monoclinic Li2V(CO3)(PO4) in P2_1, at 300 K | ML-r2SCAN meta-GGA | isotopically pure lattice thermal conductivity: 2.74 W/(m K)
orthorhombic Ba5Nb4In4Fe2O24 in Pnma, at 300 K | ML-r2SCAN+U | isotopically pure lattice thermal conductivity: 2.65 W/(m K)
CaInON in Pca21, at 300 K | ML-r2SCAN meta-GGA | isotopically pure lattice thermal conductivity: 14.3 W/(m K)
tetragonal Ca2VRhO6 in I4/m, at 300 K | ML-r2SCAN+U | isotopically pure lattice thermal conductivity: 4.6 W/(m K)
trigonal PtAl2Se4 in P-3m1, at 300 K | ML-r2SCAN+rVV10 | isotopically pure lattice thermal conductivity: 11.7 W/(m K)
rhombohedral Li6LaSb3 in R-3m | ML-r2SCAN meta-GGA | mean lattice thermal conductivity with one isotope of each element at 300 K by the Boltzmann equation in r2SCAN: 2.02 W/(m K)
CaF2 in P42/mnm, at 300 K | ML-r2SCAN+U | isotopically pure lattice thermal conductivity: 7.8 W/(m K)
rhombohedral RbCrS2 in R-3m | ML-r2SCAN meta-GGA | mean lattice thermal conductivity with one isotope of each element at 300 K by the Boltzmann equation in r2SCAN: 7.8 W/(m K)